Estimates, from a fitted model

Columns: ML-estimated formation energy [eV per atom]; ML-estimated Young modulus [GPa]; ML-estimated bulk modulus [GPa]; ML-estimated Debye temperature [K]
HEuO2 = -2.60, 114, 100, 360
CuFe2 = 0.09, 153, 140, 380
Cu2MnGa = -0.12, 114, 110, 300
zirconium(IV) bromide = -1.58, 16.0, 11, 130
Zn5Si3GeH2O14 = -2.26, 101, 100, 440
NaSrN = -0.38, 75, 58, 350
Lu5Pt3 = -1.08, 85, 110, 170
Ta3F7 = -2.68, 95, 80, 280
RbSe = -1.09, 19.3, 16, 150
Mn3Tl2 = 0.08, 74, 59, 210
Nb1.128Se1.99O0.01 = -0.99, 78, 55, 220
PbS2 = -0.36, 63, 56, 210
Mn0.62Zn0.38O = -1.94, 148, 150, 490
HfClF = -2.41, 93, 61, 270
BiV3O9 = -2.13, 77, 61, 340
ZrHB4 = -0.55, 334, 180, 820
Tm4Sc6Ti4Mo3O32 = -3.30, 161, 150, 460
CuTa1.7Nb0.3O6 = -2.55, 199, 180, 440
KAg9Te5 = -0.23, 31.8, 44, 140
GeMg (No. 221) = -0.19, 69, 54, 320
CsH2 = -0.27, 15.7, 9, 150
Mn5Pb3 = 0.04, 80, 48, 210
NGe = -0.18, 147, 80, 430
phosphorus(III) fluoride = -2.43, 9.2, 5.1, 160